Within ML-r2SCAN meta-GGA, a (11$\bar{1}$) slab of AcBO$_3$ [P2$_1$/m] (from the bulk band edges) is found to have an IP of 5.95 eV. Within ML-r2SCAN meta-GGA, a (131) slab of K$_2$BaH$_8$C$_3$O$_5$ [Cmcm] (from the bulk band edges) is found to have an IP of 5.26 eV.